Estimated by a model fitted to DFT

crystal, functional, remark, work of separation (WoS) [J/m^2]
CrB-type NiB(111) on a monoclinic NdSe₂(102̄) substrate, surrogate r2SCAN+rVV10, this method failed a lab check: work of separation, 1.33